# Machine-learning estimates for known or invented materials

We ran ML-hybrid DFT (HSE06) on InYCl6 [P21/c, no. 14] and found that its estimated band gap is 4.90 eV.
We ran ML-DFT (r2SCAN) on Lu2CdO4 [Pnma, no. 62] and found that its G is 58 GPa.
We ran ML-DFT (r2SCAN) on Hf3Fe3Pd2Si [P-62m, no. 189] and found that its E_f is -0.44 eV atom⁻¹.
We ran ML-DFT (r2SCAN) on Sr3SnOSe4 [Pmc21, no. 26] and found that its hole effective mass mh* is 1.59 mₑ.
We ran ML-r2SCAN+rVV10 on CaMgTe2 [R-3m] and found that its electron band mass is 0.39 mₑ.
When P42/mnm TaO2(110) on P42/mnm MgTa2O6(101) is calculated with ML-r2SCAN+rVV10 with HSE06 band edges (remark: this method failed a lab check), the Ec − EF at the interface is 0.45 eV.
We ran ML-r2SCAN+rVV10 on Pb3MnI8 [R-3m, no. 166] and found that its electron band mass is 0.46 mₑ.
We ran ML-r2SCAN with HSE06 band edges on the Vac_Si defect in ordered BeGe0.5Si0.5P2 [I-4, no. 82] (Δμ at the growth limit of lowest defect ΔHf) (remark: further charges may be stable) and found that its formation energy (EF = Eg/2) is 2.29 eV.
We ran ML-DFT (r2SCAN) on a (310)-oriented Y2Pt surface [I4/mcm, no. 140] and found that its electron work function is 3.11 eV.
We ran ML-HSE06 with spin–orbit coupling on Al0.25Ga0.75As/Al0.5Ga0.5Sb on Si0.34375Ge0.625Sn0.03125(001) (remark: this method failed a lab check) and found that its conduction band offset of Al0.5Ga0.5Sb with respect to Al0.25Ga0.75As is -0.08 eV.
When the neutral Vac_O defect in CuNbCO5 [P-1, no. 2] (under oxygen-rich conditions) is calculated with ML-DFT (r2SCAN), the E_form is 4.09 eV.
We ran ML-DFT (r2SCAN) on La4Mg8Fe9Co5Rh8 [P4/mmm] and found that its intraband plasma frequency is 2.69 eV.
We ran ML-r2SCAN with HSE06 band edges on the LaSn3/InGaP2(001) interface (remark: this method failed a lab check) and found that its Ec − EF at the interface is 0.64 eV.
When the (102) surface of Y4Sc8AlGa2Se9 [P4/mbm] is calculated with ML-DFT (r2SCAN), the electron work function is 3.23 eV.
We ran ML-DFT (r2SCAN) on KMgF3 [Pnma] and found that its electron band mass is 0.53 mₑ.
We ran an ML model of a learned potential on amorphous Ga24As7Se69 and found that its specific mass is 4.44 g cm⁻³.
When CuCa5O6 [C2/m, no. 12] is calculated with ML-r2SCAN and HSE06, the static dielectric constant ε0 is 20.3.
We ran ML-DFT (r2SCAN) on Ti2YB2 [P-6m2, no. 187] and found that its G is 73 GPa.
When Pd3Ti on amorphous HfO2 with 4.5 O/nm² between them is calculated with ML-DFT (r2SCAN) (remark: a learned potential made the glass), the work of separation W_sep without relaxation is 3.72 J/m².
We ran ML-r2SCAN+rVV10 on CuZn(110) on B-ended Mo2B(001) (CuAl2 structure) (remark: this method failed a lab check) and found that its work of separation (WoS) is 3.23 J/m².
We ran ML-DFT (r2SCAN) on amorphous SiO2/HfO2 with an oxide layer of 75% Na and 25% Dy (remark: a learned potential made the glass; this method failed a lab check; the HfO2 is largely crystalline) and found that its ΔVT is -1.351 V.
When amorphous Sn69In16W15 oxide is calculated with ML-r2SCAN+rVV10 (remark: a learned potential made the glass), the elastic modulus is 110 GPa.
We ran ML-r2SCAN+rVV10 on gallium indium zinc hafnium oxide glass (In/(Ga+In+Zn+Hf) = 0.35, Zn/(Ga+In+Zn+Hf) = 0.16, Hf/(Ga+In+Zn+Hf) = 0.12) (remark: a learned potential made the glass) and found that its elastic modulus is 111 GPa.
We ran ML-r2SCAN+rVV10 on germanium gallium silicon aluminum oxide glass (Ga/(Ge+Ga+Si+Al) = 0.28, Si/(Ge+Ga+Si+Al) = 0.12, Al/(Ge+Ga+Si+Al) = 0.09) (remark: a learned potential made the glass) and found that its gravimetric density is 3.88 g cm⁻³.
When cubic BeSe(110) with a bcc Nb(110) overlayer is calculated with ML-r2SCAN+rVV10 (remark: this method failed a lab check), the work of interfacial separation is 1.78 J/m².
We ran ML-DFT (r2SCAN) on Ni3Ge2Mo4C2 [Pmma, no. 51] and found that its bulk modulus K is 242 GPa.
We ran ML-r2SCAN with HSE06 band edges on the YB12/AlGaAs2(001) interface (remark: this method failed a lab check) and found that its Ec − EF at the interface is 0.72 eV.
When tetragonal HgCdTe2(100) [zincblende (110)] with a cubic Cs2PbCl6(110) overlayer is calculated with ML-r2SCAN+rVV10 (remark: this method failed a lab check), the work of interfacial separation is 0.36 J/m².
We ran ML-r2SCAN, quasi-harmonic to first order on Sc10Ga3Sb3 [P-62m, no. 189] and found that its r2SCAN-calculated average linear thermal expansivity at T = 300 K is 11.3 ppm/°C.
When BaLi4Si3C6 [P4/mmm, no. 123] is calculated with ML-DFT (r2SCAN), the bulk modulus K is 102 GPa.
When the O_In defect in InTaO4 [I-4, no. 82] (Δμ at the growth limit of lowest defect ΔHf) is calculated with ML-r2SCAN with HSE06 band edges (remark: further charges may be stable), the formation energy (EF = Eg/2) is 4.28 eV.
When SrCuS2 [P4/nmm, no. 129] is calculated with ML-hybrid DFT (HSE06), the estimated band gap is 0.00 eV.